{"compound": "Pb3Zr12O10", "space_group": "#225", "method": "ML-DFT (r2SCAN)", "remark": "without LO-TO splitting", "highest zone-center phonon frequency [cm⁻¹]": 561}